Predictions of a model fitted to DFT:

[ML-r2SCAN] Mg3Pd2Ag4 (C2/m, #12): width of hyperbolic range = 0.000 eV
[ML-r2SCAN] CaAlN (P4/nmm, #129), (001)-oriented surface: tensile surface stress averaged over directions = 2.25 N/m
[ML-r²SCAN+rVV10] film of InSb (110) on SrCuAs (10-10): interface dipole = 0.55 eV
[ML-r2SCAN] CsAuTiO4 (P4/nmm, #129): density = 5.60 g/cm³
[ML-r2SCAN] La16MnPd31B32Mg16 (I-42m, #121): size of the spin polarisation at Fermi level = 1.9 %
[ML-r2SCAN] CrY6Se5 (C2/m): mean interband ε2 from 800 to 2500 nm = 18.8
[ML-r2SCAN] FB6 (Pm-3m, #221): elastic constant (C11) = 425 GPa
[ML-r²SCAN with HSE06 band edges] LaScO3 (Pnma, #62), La antisite on the Sc site, in the growth that favours it most (remark: further charges may be stable): formation energy with Fermi level at valence band top (charge +2) = 1.24 eV